Estimates for ideal, clean interfaces

Formula	Method	Remark	Interfacial work of separation [J m-2]
tetragonal PbTiO3(100) covered by NaHoS2(0001)	ML-r2SCAN+rVV10	-	0.84
Fm-3m TiC(100) on C2/m TiO(20-1)	ML-r2SCAN+rVV10	-	4.04
Ta2B(001) covered by NbRh3(100)	ML-r2SCAN+rVV10	-	5.41
rhombohedral Al2O3(01-12) covered by TiAl3(101)	ML-r2SCAN+rVV10	this method failed a lab check: work of separation	1.63
film of Nb(110) on B-terminated NbB2(0001) (aluminium diboride type)	ML-r2SCAN+rVV10	this method has passed no lab check, and failed one on pairs that react	6.19
ThSe(100) covered by Y5Si3(10-10)	ML-r2SCAN+rVV10	-	1.55
Fe4N(110) covered by RuO2(100)	ML-r2SCAN+rVV10	-	3.64
film of Ce(001) on SrO-terminated SrTiO3(001) (cubic perovskite type)	ML-r2SCAN+rVV10	this method failed a lab check: a work of adhesion's change between two substrates	1.33